Estimated by a model fitted to DFT

We ran ML-HSE06 on a vacant Hf site as a nearest neighbour of the Ba_Hf substitutional defect in monoclinic HfO2 (remark: shallow levels aren't counted) and found that its transition level above valence band (-2/-4) is 2.4 eV. We ran ML-HSE06 on substitutional C on the O site and Re on the Si sublattice side by side in quartz (SiO2) (space group P3221) (remark: shallow levels aren't counted) and found that its 0/-1 thermodynamic level (from VBM) is 5.37 eV. When the complex formed by the vanadium interstitial and a B atom occupying a Ge lattice site in zinc-blende SiGe (space group F-43m) (an ordered alloy) is calculated with estimated HSE06 (remark: shallow levels aren't counted), the transition level above valence band (+1/0) is 0.61 eV. When a Zn interstitial beside substitutional P on the O sublattice in wurtzite ZnO is calculated with ML-estimated HSE06 (remark: shallow levels aren't counted), the +2/+1 ionization level above the VBM is 0.45 eV.